# Values estimated by a neural network for known or invented materials

ML-r2SCAN+rVV10 with HSE06 band edges gives I4/mcm Ir3Si(101) on R-3c AlF3(01-12) (remark: this method failed a lab check) an electron barrier of 3.0 eV.
ML-r2SCAN+rVV10 with HSE06 band edges predicts that SnS₂ (0001) contacted by TiSb₂ (110) (remark: this method failed a lab check) has an electron barrier of 0.5 eV.
ML-r2SCAN+rVV10 with HSE06 band edges gives MgB₇ (010) contacted by LaZn₅ (101̄0) (remark: this method failed a lab check) an electron barrier of 1.0 eV.
ML-r2SCAN+rVV10 with HSE06 band edges predicts that Pnma TiSi(110) on Fm-3m NiO(100), fit 2 (remark: this method failed a lab check) has an electron barrier of 2.4 eV.
ML-r2SCAN+rVV10 with HSE06 band edges predicts that CdSe₂ (100) [Pa3̄] contacted by Ca (110) (remark: this method failed a lab check) has an electron barrier of 0.4 eV.
ML-r2SCAN+rVV10 with HSE06 band edges gives Si₂CN₄ (100) contacted by PdHg (101) (remark: this method failed a lab check) an electron barrier of 3.8 eV.
ML-r2SCAN+rVV10 with HSE06 band edges predicts that orthorhombic SrZrO₃ (010) contacted by ZrSi₂ (010) (remark: this method failed a lab check) has an electron barrier of 1.2 eV.
ML-r2SCAN+rVV10 with HSE06 band edges predicts that MgAl₂O₄ (110) contacted by Au (111) (remark: this method failed a lab check) has an electron barrier of 3.9 eV.